crystal  symmetry  method  result
Sr2ZnMoO6  P21/c  ML-r2SCAN  ε_∞ 4.93
CsNaCdTe2  I-4m2, No. 119  ML-r2SCAN  high-frequency dielectric constant ε_∞ (r2SCAN) 5.26
La2Sr2O5  Pnma, No. 62  ML-HSE06  ε_∞ 3.47
In7GaSe20  Cm  ML-r2SCAN and r2SCAN+rVV10  ε_∞ 8.3